Estimated by a model fitted to DFT

Within surrogate HSE06, a Ga atom occupying an In site paired with interstitial N in zinc-blende InP (remark: shallow levels aren't counted) is found to have a 0/-1 level relative to the VBM of 0.97 eV.